Estimates, from a fitted model

# ML-estimated mean atomic volume [Å³/atom]; ML-estimated highest phonon frequency [meV]; ML-estimated thermal conductivity [W/(cm K)]
Au2 H10 O21 Si6 Sr1: 11.68 310 0.0281
BH6IrC2NCl2: 12.14 410 0.0150
C17H16N2I0.25O0.75: 9.98 420 0.0339
Sn2AsH5C6MoO7: 13.32 370 0.0161
O9 Sb2 W2: 13.79 120 0.0206
Tl5.8Cs0.2SI4: 37.2 23 0.00274
RbGdMnSe3: 29.4 28 0.0105
Na5CuSeO2: 19.64 74 0.0228
Yb0.25Sc0.75H3CN3: 10.41 480 0.0444
Ag1 Ba1 Sc3 Te6: 29.9 29 0.0095
Br6 Se4 Zr1: 31.0 39 0.0079
Rb10Al9H25: 19.12 210 0.0205
HfV2H4O9: 11.54 290 0.0231
Sr3La2C5O15F2: 12.56 200 0.0143
Ba1 Cu2: 24.6 25 0.328
Te1.87Bi2Se1.13 [R-3m]: 32.1 19 0.0103